Estimates from a network trained on simulations (not first-principles results).

Ag₇Ga₂AlZrMg in No. 47 by ML-r²SCAN => mean imaginary part of the interband dielectric function from 800 to 2500 nm 43.6
Ir₄ScSr₂Ge₃ in No. 115 by ML-r²SCAN => imaginary dielectric function ε2 (interband only) at 1 eV 24.4
Y4MgCu3 in P4/mmm by ML-r²SCAN => resistivity–mean free path product along the best axis 14.3 ×10⁻¹⁶ Ω m²
C₂H₈N₄O₄S in No. 2 by ML-r2SCAN+rVV10 shifted to the HSE06 gap => ideal PCE at 0.5 μm absorber thickness (direct transitions only) 0.0 %